Estimated by a model fitted to DFT

1. Ga2O3, La_Ga with a neighbouring V_Ga [-3], β-phase: ML-estimated r2SCAN long-range migration barrier 2.45 eV
2. YOF, interstitial Br atoms in charge state -1, rhombohedral: surrogate HSE06 migration barrier 1.17 eV
3. TiO2 (titanium dioxide) in P42/mnm, interstitial vanadium diffusion, rutile, +3 charge state: estimated DFT (r2SCAN) migration barrier 1.2 eV
4. BAs, -1 state of Mn_i, zinc-blende: surrogate r2SCAN migration barrier 1.86 eV